Surrogate-model predictions

With ML-predicted HSE06, we obtain for Fe on Ga's site next to Ti on Ga's site in wurtzite GaN (space group P63mc) a binding energy for Fe(Ga)× + Ti(Ga)• → (Fe(Ga)-Ti(Ga))• (energy cost of separating the pair) of 0.07 eV.

Calculations on a complex of an indium-for-gallium substitution and a beryllium-for-gallium substitution in zincblende GaAs (space group F4̄3m) with estimated HSE06 yield a binding energy for neutral pair from neutral constituents (energy cost of separating the pair) of 0.02 eV.

Calculations on a complex of a tantalum-for-carbon substitution and a beryllium-for-carbon substitution in 4H-SiC with surrogate HSE06 yield a binding energy for Be(C)′′ + Ta(C)• → (Be(C)-Ta(C))′ (energy cost of separating the pair) of 1.32 eV.

Calculations on a complex of a tungsten-for-molybdenum substitution and a beryllium-for-molybdenum substitution in 2H-MoS₂ with ML-predicted HSE06 yield a binding energy for neutral pair from neutral constituents (energy cost of separating the pair) of -0.03 eV.

Calculations on a complex of a zirconium-for-gallium substitution and a scandium-for-indium substitution in CuAu-I ordered In₀.₅Ga₀.₅As (space group P4̄m2) (an ordered alloy) with ML-predicted HSE06 yield a binding energy for Sc(In)× + Zr(Ga)• → (Sc(In)-Zr(Ga))• (energy cost of separating the pair) of 0.01 eV.

With ML-HSE06, we obtain for a complex of the sodium interstitial and a nitrogen-for-oxygen substitution in ferroelectric orthorhombic HfO₂ a binding energy for neutral pair from neutral constituents (energy cost of separating the pair) of 4.09 eV.

With ML-HSE06, we obtain for a complex of an yttrium-for-hafnium substitution and a barium-for-hafnium substitution in ordered Hf₀.₅Zr₀.₅O₂ (space group Pc) (an ordered alloy) a binding energy for Ba(Hf)• + Y(Hf)• → (Ba(Hf)-Y(Hf))•• (energy cost of separating the pair) of 0.32 eV.

With surrogate HSE06, we obtain for a complex of a silicon-for-copper substitution and a carbon-for-copper substitution in Cu₂O (space group Pn3̄m) a binding energy for Fermi energy at the conduction band edge (energy cost of separating the pair) of 0.64 eV.

Calculations on a complex of the copper interstitial and a scandium-for-lanthanum substitution in A-La₂O₃ with ML-predicted HSE06 yield a binding energy for Sc(La)× + Cuᵢ• → (Sc(La)-Cuᵢ)• (energy cost of separating the pair) of 0.51 eV.

Calculations on a complex of a hafnium-for-titanium substitution and a fluorine-for-oxygen substitution in rutile TiO₂ with ML-predicted HSE06 yield a binding energy for neutral pair from neutral constituents (energy cost of separating the pair) of -0.1 eV.

With surrogate HSE06, we obtain for a complex of the iron interstitial and a calcium-for-silicon substitution in α-quartz SiO₂ a binding energy for Ca(Si)′ + Feᵢ• → (Ca(Si)-Feᵢ)× (energy cost of separating the pair) of 3.01 eV.

Calculations on C on O's site next to Sr on Hf's site in HfSiO4 (space group I41/amd) with surrogate HSE06 yield a binding energy for C(O)× + Sr(Hf)′′ → (C(O)-Sr(Hf))′′ (energy cost of separating the pair) of 0.27 eV.